{"formula": "Ba1 Bi3 Hf4 Te14", "sg": "P4/mmm", "xc": "ML-r2SCAN+rVV10", "permittivity at 633 nm (ε1)": 11.4}
{"formula": "Au2 N3 O3 Sc8", "sg": "P-3m1", "xc": "ML-DFT-r2SCAN", "permittivity at 633 nm (ε1)": -3.9}
{"formula": "Cu3 Ni12 Pd1 Rh16", "sg": "Amm2", "xc": "ML-DFT-r2SCAN", "permittivity at 633 nm (ε1)": -18.5}
{"formula": "In2Au3", "sg": "Cmce", "xc": "ML-DFT-r2SCAN", "permittivity at 633 nm (ε1)": -22.1}
{"formula": "Al3 Lu1 Pd2", "sg": "P6/mmm", "xc": "ML-DFT-r2SCAN", "permittivity at 633 nm (ε1)": -4.0}
{"formula": "Ga2 O1 Sb2", "sg": "C2/m", "xc": "ML-r2SCAN+rVV10", "permittivity at 633 nm (ε1)": 10.7}
{"formula": "Cu1 Pb3 Zr5", "sg": "P63/mcm", "xc": "ML-DFT-r2SCAN", "permittivity at 633 nm (ε1)": 6.3}
{"formula": "Ag10 Ga1 In12 Nb1", "sg": "P-6c2", "xc": "ML-DFT-r2SCAN", "permittivity at 633 nm (ε1)": -24.1}
{"formula": "Ga1 La2 Zn1", "sg": "Fm-3m", "xc": "ML-DFT-r2SCAN", "permittivity at 633 nm (ε1)": -2.2}
{"formula": "Au4 Cu5 Mn1", "sg": "P4/mmm", "xc": "ML-DFT-r2SCAN", "permittivity at 633 nm (ε1)": -9.8}
{"formula": "AsPdCu4", "sg": "F-43m", "xc": "ML-DFT-r2SCAN", "permittivity at 633 nm (ε1)": -6.6}
{"formula": "Ni1 Sr2 Zn1", "sg": "Pmmn", "xc": "ML-DFT-r2SCAN", "permittivity at 633 nm (ε1)": -6.3}
{"formula": "Sr4Al3Sn", "sg": "Pmm2", "xc": "ML-DFT-r2SCAN", "permittivity at 633 nm (ε1)": 2.1}
{"formula": "In8 Sc3 Ta1", "sg": "R3m", "xc": "ML-DFT-r2SCAN", "permittivity at 633 nm (ε1)": 1.7}
{"formula": "Al2 Au5 Ca5", "sg": "C2/m", "xc": "ML-DFT-r2SCAN", "permittivity at 633 nm (ε1)": -9.3}
{"formula": "Cu4 Ga1 Hf1 Zn2", "sg": "P4/mmm", "xc": "ML-DFT-r2SCAN", "permittivity at 633 nm (ε1)": -2.9}